Estimates for ideal, clean interfaces

VNi3(112)/CuInS2(101) by ML-predicted r2SCAN+rVV10 (remark: this method failed a lab check: work of separation) -> work of separation 2.5 J/m²
Pd(001) deposited on ZnWO4(010) by ML-predicted r2SCAN+rVV10 (remark: this method failed a lab check: a work of adhesion's change between two substrates) -> work of separation 1 J/m²